## MgGe2O5 (C2/c), (100) surface
ML-r²SCAN results
energy of occupied surface states above the valence band maximum: 0.244 eV

## Y3Zn3Si (Imm2)
ML-r²SCAN results
DOS at the Fermi level: 0.650 per eV per atom

## K2Ca6U2AsS9 (Pm, monoclinic)
ML-r²SCAN+rVV10 results
predicted band gap in the presence of spin-orbit coupling: 0.02 eV

## Mg-Ga-Sn compound Mg3Ga2Sn4 (C2/m, monoclinic)
ML-r²SCAN+rVV10 results
R at the reflectance dip: 72.5 %

## Ag-Ga-Al compound Ag2Ga4Al3 (C2/m, monoclinic)
ML-r²SCAN results
second-order elastic constant C44: 22.2 GPa

## Y3TiIn (Cmcm)
ML-r²SCAN results
bulk modulus under hydrostatic loading: 54 GPa

## sodium tantalum niobium oxide (Na4TaNb3O12) (R3, rhombohedral), (11-20) surface plane, from the bulk band edges
ML-HSE results
electron affinity χ: 3.59 eV

## K4AgAlAs2Se (Cccm)
ML-HSE results
magnetic moment: 0.000 μB/atom

## Ga4SnSb2Se (I-42m, tetragonal)
ML-r²SCAN results
minimum lattice thermal conductivity: 0.544 W m-1 K-1

## YIn(PS4)2 (I-4)
ML-r²SCAN results
predicted volumetric deformation potential of the energy gap: -1.44 eV

## Cs3NaCu2O4 (P1)
ML-r²SCAN results
widest gap in the phonon density of states: 50 cm-1

## Pd-Pt-Ag compound Pd2Pt3Ag (P4/mmm, tetragonal)
ML-r²SCAN results
absorptive part of the interband relative permittivity at 1.5 eV: 28.3

## aluminum gallium molybdenum selenide (AlGa2MoSe6) (C2/c, monoclinic), absolute temperature 300 K
ML-r²SCAN+U results
median MFP of heat-carrying phonons: 86 nm

## Ti-Cu-Ir compound Ti2Cu2Ir (Cmmm, orthorhombic)
ML-r²SCAN results
Fermi velocity v_F (rms): 3.57 ×10⁵ m/s

## strontium rhodium oxide (SrRh2O4) (Pbcm, orthorhombic), absolute temperature 300 K
ML-r²SCAN results
phonon thermal conductivity κ_ph in grains of size 100 nm: 10.2 W m-1 K-1

## NaReCl4 (Cmcm)
ML-r²SCAN+rVV10 results
density-of-states mass of conduction electrons: 11.3 m0

## Y-Sc-In compound Y14ScIn (P4/mmm, tetragonal)
ML-r²SCAN results
ρ × λ (best axis): 30.0 ×10⁻¹⁶ Ω m²

## Ge8O2Mo (C2/m, monoclinic)
ML-r²SCAN results
magnetic moment: 0.000 μB/atom

## rubidium nickel palladium oxide (Rb2NiPd2O6) (C2/m, monoclinic)
ML-r²SCAN+U results
splitting between the lowest CB and the next like-spin CB: 0.09 eV

## yttrium palladium aluminum arsenide (Y3PdAl3As2) (P-62m, hexagonal)
ML-r²SCAN results
mean ε2 over 800–2500 nm (interband only, no Drude term): 19.6

## Y4BGe8 (Pmm2, orthorhombic)
ML-r²SCAN results
ħω_p,min: 1.72 eV

## Si2Rh3Ir3 (Pmmm, orthorhombic)
ML-r²SCAN results
DFT+SOC formation energy: -0.45 eV/atom

## CoAl24B7N32 (P1, triclinic)
ML-PBE0 results
maximum local magnetic moment: 2.48 μB

## Ta-Zr-Cr compound Ta2Zr2Cr (C2/m, monoclinic)
ML-r²SCAN results
second-order elastic constant C33: 179 GPa

## ThSnAsN (R-3m, rhombohedral)
ML-r²SCAN+rVV10 results
energy separation between the two lowest conduction bands: 0.34 eV

## Sr-Zn-In-Au compound SrZnInAu2 (P-3, trigonal)
ML-r²SCAN results
mean atomic volume: 23.4 Å³/atom

## CaAsSe4 (P2/m, monoclinic)
ML-r²SCAN results
magnetic moment: 0.000 μB/atom

## Ba3Cu4In4 (I-43m)
ML-r²SCAN results
daylight transmittance of a 10 nm film: 30.3 %

## tetragonal bismuth titanate
ML-r²SCAN results
predicted change in the smallest direct energy gap per unit volumetric strain: -0.34 eV

## Au-Pt compound Au6Pt5 (R-3m, rhombohedral)
ML-r²SCAN results
Poisson's ratio: 0.410

## Hf4Co2Cu6SnAu3 (P4/mmm)
ML-r²SCAN results
optical absorption per unit volume of a small spherical particle in water between 700 and 1350 nm: 5.12 μm²/μm³

## barium yttrium gold silicide (BaYAuSi3) (Fmmm, orthorhombic), neutral Au monovacancy
ML-r²SCAN results
net moment change per monovacancy (ΔM_vac): -0.001 μB